Values estimated by a neural network for materials that may not exist (not calculations).

Compound  Symmetry  System  Functional  E_vac − E_VBM [eV]
Ga4AsP3  P-43m  (100) surface, from the bulk band edges  ML-r2SCAN+rVV10  5.1